{"compound": "a-Hf30.2Sr9O43.1N17.6", "method": "ML-r2SCAN with HSE06's shift", "remark": "a learned potential made the glass; this method failed a lab check", "predicted Eg (Tauc) [eV]": 3.69}
{"compound": "amorphous niobium-selenium-sulfur (53 at.% Nb, 16 at.% Se and 31 at.% S)", "method": "ML-r2SCAN+rVV10", "remark": "a learned potential made the glass", "tensile modulus [GPa]": 106}
{"compound": "Al1 Co3 O6 (21-34) surface", "space_group": "R-3, no. 148", "method": "ML-GGA-PBEsol", "E_vac − E_VBM [eV]": 5.30}
{"compound": "AlSb(BO3)2", "space_group": "R-3", "method": "ML-HSE", "predicted energy band gap [eV]": 4.82}
{"compound": "Au1 Sb2 (0001) surface", "space_group": "R-3m, no. 166", "method": "ML-r2SCAN+D4", "work function [eV]": 4.56}
{"compound": "amorphous Ge18S28Te54", "method": "ML-r²SCAN", "remark": "a learned potential made the glass", "static k value": 17.8}
{"compound": "Cd1 Ga8 Mg3 O16", "space_group": "P2, no. 3", "system": "H_i defect", "method": "an ML model of the study of a defect (r2SCAN, against HSE06's band edges)", "remark": "further charges may be stable", "formation energy of the defect with the Fermi level at mid-gap, under growth conditions that favour it [eV]": 0.37}
{"compound": "Co1 Cu3 F12 Mg1", "space_group": "P1, no. 1", "method": "ML-r2SCAN+U+rVV10", "effective mass (holes) [m0]": 10.5}